Values estimated by a neural network (not simulated directly):

formula & space group & theory & remark & result \\
\hline
monolayer PdS2 on Cu(110) & - & ML-r2SCAN+rVV10 with HSE06 band edges & this method failed a lab check & electron barrier 0.57 eV \\
Eu$_2$MoO$_4$ & Pbca & ML-r2SCAN+U+rVV10 & without LO-TO splitting & top optical phonon 681 cm⁻¹ \\
GeSn & P2$_1$3 & ML-PBEsol + SOC & - & resistivity at 300 K 34.0 μΩ cm \\
C$_{12}$H$_{20}$Cl$_2$ORuS & P$\bar{1}$ & ML-r2SCAN+rVV10 & - & hole mass 22.7 m_e \\